Estimated by a model fitted to DFT

crystal, symmetry, case, method, migration barrier [eV]
magnesium oxide (MgO), -, "migration of the Cl_O–V_O pair, charge state +3", estimated r²SCAN, 2.44
indium phosphide (InP), -, "Cr hopping between interstitial positions, charge state +2", ML-estimated HSE06, 0.97
orthorhombic Si2N2O, "Cmc21, #36", "migration of the As_N–V_N pair, charge state -1", surrogate r²SCAN, 4.4
zircon-type HfSiO4, "I41/amd, #141", "Mn hopping between interstitial positions, charge state +4", ML-estimated r²SCAN, 0.89
rhombohedral YOF, "R-3m, #166", "Na hopping between interstitial positions, charge state +1", ML-predicted r²SCAN, 1.96
3C-SiC, "F-43m, #216", "Co hopping between interstitial positions, charge state +1", estimated r²SCAN, 2.69
tetragonal SnO, "P4/nmm, #129", "Be hopping between interstitial positions, charge state 0", ML-estimated r²SCAN, 0.83
Y2O3, Ia-3, "vanadium migration by the interstitial mechanism, bixbyite, charge +1", ML-HSE06, 1.68
garnet Y3Al5O12, "Ia-3d, #230", "Be hopping between interstitial positions, charge state +2", ML-predicted HSE06, 1.01
rhombohedral LiTaO3, "R3c, #161", "Pt hopping between interstitial positions, charge state +4", estimated r²SCAN, 3.27
InGaAs2, P-4m2, "Ba migration by the interstitial mechanism, ordered zinc-blende, charge +2", ML-estimated r²SCAN, 1.2
zircon-type ZrSiO4, "I41/amd, #141", "Ge hopping between interstitial positions, charge state +4", ML-r²SCAN, 1.04
ZnTe, F-43m, "Cr migration by the interstitial mechanism, zinc-blende, charge +2", estimated HSE06, 0.81
WC-type TaN, "P-6m2, #187", migration of the B_Ta–V_Ta pair, surrogate r²SCAN, 3.31
tetragonal ZrO2, "P42/nmc, #137", "As hopping between interstitial positions, charge state +5", surrogate HSE06, 2.65
InGaZnO4, P2/m, "Ti migration by the interstitial mechanism, ordered crystalline, charge +3", estimated r²SCAN, 1.42
Ge, -, "Fe hopping between interstitial positions, charge state +2", surrogate r²SCAN, 0.4
TiO2, I41/amd, "Mo migration by the interstitial mechanism, anatase, charge +3", ML-estimated r²SCAN, 1.53
Cu2O, Pn-3m, "La migration by the interstitial mechanism, cuprite, charge +3", ML-predicted r²SCAN, 0.81
bulk 2H-MoS2, "P63/mmc, #194", "I hopping between interstitial positions, charge state -1", surrogate r²SCAN, 1.08
θ-Al2O3, "C2/m, #12", "Cr hopping between interstitial positions, charge state +2", estimated r²SCAN, 0.81
zinc selenide (ZnSe), -, "Cr hopping between interstitial positions, charge state +2", ML-estimated r²SCAN, 0.66
cadmium telluride (CdTe), -, "In hopping between interstitial positions, charge state +3", surrogate r²SCAN, 1.04
GaAs, F-43m, "Ta migration by the interstitial mechanism, zinc-blende, charge +3", ML-r²SCAN, 1.67